Machine-learning estimates, not calculations

Q: What does ML-predicted r2SCAN+rVV10 give for Ru (0001) in contact with B-terminated ScB2 (0001) (aluminium diboride structure) (remark: this method has passed no lab check, and failed one on pairs that react)?
A: The work of separation is 5.9 J/m^2.

Task: estimate the ML-predicted r2SCAN+rVV10 result for the trigonal SnS2 (0001)/cubic ScNiBi (110) interface.
Answer: work of separation 1 J/m^2

Task: estimate the ML-predicted r2SCAN+rVV10 result for Pnma Co2Si(001) on Cmc21 WP2(010).
Answer: work of separation 3.3 J/m^2

Task: estimate the ML-predicted r2SCAN+rVV10 result for Fm-3m Rh(110) on Fm-3m LaN(100) (remark: this method failed a lab check: work of separation).
Answer: work of separation 3.2 J/m^2

Task: estimate the ML-predicted r2SCAN+rVV10 result for I-42d CdSnP2(101) on C2/m AlNbO4(001).
Answer: work of separation 0.4 J/m^2

Q: What does ML-predicted r2SCAN+rVV10 give for the tetragonal CuGaS2 (101)/monoclinic PrCuS2 (001) interface?
A: The work of separation is 0.7 J/m^2.

Task: estimate the ML-predicted r2SCAN+rVV10 result for the tetragonal Ni2B (110)/orthorhombic InI (010) interface (remark: this method failed a lab check: work of separation).
Answer: work of separation 1.7 J/m^2

Task: estimate the ML-predicted r2SCAN+rVV10 result for Sc (0001) in contact with HfO2 (101) (tetragonal zirconia structure) (remark: this method failed a lab check: a work of adhesion's change between two substrates).
Answer: work of separation 2.2 J/m^2

Q: What does ML-predicted r2SCAN+rVV10 give for the monoclinic La2Si2O7 (001)/tetragonal CdSiAs2 (110) interface?
A: The work of separation is 0.9 J/m^2.

Q: What does ML-predicted r2SCAN+rVV10 give for the monoclinic Pd7Se2 (10-1)/cubic KMgF3 (100) interface (remark: this method failed a lab check: work of separation)?
A: The work of separation is 0.5 J/m^2.

Q: What does ML-predicted r2SCAN+rVV10 give for the hexagonal Zr (0001)/monoclinic HfSe3 (001) interface (remark: this method failed a lab check: work of separation)?
A: The work of separation is 2.4 J/m^2.

Q: What does ML-predicted r2SCAN+rVV10 give for the hexagonal CrSb (0001)/CsCl-type TmTl (110) interface?
A: The work of separation is 2 J/m^2.

Task: estimate the ML-predicted r2SCAN+rVV10 result for the cubic NiMnSb (110)/tetragonal ZrO2 (100) interface (remark: this method failed a lab check: work of separation).
Answer: work of separation 1.4 J/m^2

Q: What does ML-predicted r2SCAN+rVV10 give for the wurtz-stannite AgCd2GaS4 (010)/trigonal La2O3 (0001) interface?
A: The work of separation is 0.9 J/m^2.

Q: What does ML-predicted r2SCAN+rVV10 give for the cubic PdCu3 (111)/hcp Os (10-11) interface?
A: The work of separation is 4.4 J/m^2.

Task: estimate the ML-predicted r2SCAN+rVV10 result for P42/mnm MgF2(101) on P-3m1 SrMg2As2(10-11).
Answer: work of separation 0.6 J/m^2